1. GaCr3VTe8 in No. 8: ML-r²SCAN bulk modulus K 39.4 GPa
2. MgMnSe2 in Pna21, temperature: 300: ML-r²SCAN+rVV10 Tr(κ_L)/3 of the isotopically pure material at room temperature (BTE, r2SCAN functional) 10.5 W/mK
3. RbEu2F7 in No. 65: ML-r²SCAN formation energy -3.78 eV atom⁻¹
4. W2O3(PO4)2 in P21/m, (10-1) surface: ML-r²SCAN ionization potential (IP) 8.88 eV
5. trigonal La2O3(0001) deposited on cubic Ar(100), fit 2: ML-r²SCAN+rVV10 with HSE06 band edges valence band offset of La2O3 with respect to Ar 4.84 eV
6. InxGa1−xSb (x = 0.3125)/In0.0625Ga0.9375As0.3125Sb0.6875 heterojunction, pseudomorphic on In0.25Ga0.75Sb(001): ML-HSE06+SOC (remark: this method failed a lab check) valence band offset of In0.3125Ga0.6875Sb with respect to In0.0625Ga0.9375As0.3125Sb0.6875 -0.01 eV
7. MgNiSn2 in No. 63: ML-r²SCAN unscreened plasma frequency 4.94 eV
8. MgS1−xSex (x = 0.8125)/InxGa1−xAs (x = 0.0625) heterojunction, pseudomorphic on ZnTe(001): ML-HSE06+SOC (remark: this method failed a lab check) valence band offset of MgS0.1875Se0.8125 with respect to In0.0625Ga0.9375As -1.92 eV
9. NaNi2Sb3 in No. 194: ML-HSE predicted E_g 0.00 eV
10. amorphous Ta70P30 oxide: ML-r²SCAN+rVV10 (remark: a learned potential made the glass) volumetric mass density 5.89 g/cc
11. Sc5Y in No. 8: ML-r²SCAN elastic shear modulus 33.2 GPa
12. LaAlxIn1−xO3 (x = 0.25)/AgSbO3 heterojunction, pseudomorphic on NaTa0.75Nb0.25O3(001): an ML model of a dielectric-dependent hybrid+SOC (remark: this method failed a lab check) conduction band offset of AgSbO3 with respect to LaAl0.25In0.75O3 -3.86 eV
13. CH4AgClO2S in No. 61: ML-r²SCAN+rVV10 electron effective mass 0.93 m_0
14. Na2Cr5CuB2O12 in No. 9: ML-r²SCAN valence-band hole effective mass 19.0 m_0
15. (1 1 0)-oriented Zr3Ti3Pd16Al7 surface in No. 123: an ML model of the study of adsorption in HSE06+D4 (starting from r²SCAN's structures) energy change on hydrogen adsorption using the HSE06 hybrid functional with Grimme's D4 dispersion -0.97 eV
16. Cs2CoMnS4 in Fddd: ML-r²SCAN+rVV10 valence-band hole effective mass 2.80 m_0